Within ML-r²SCAN+rVV10 with HSE06 band edges, the tetragonal molybdenum disilicide (001)/cubic manganese(II) oxide (100) interface (remark: this method failed a lab check) is found to have an electron barrier of 0.96 eV. monolayer PtS2 on Rh(110) was studied in ML-r²SCAN+rVV10 with HSE06 band edges (remark: this method failed a lab check), where its electron barrier equals 1.26 eV.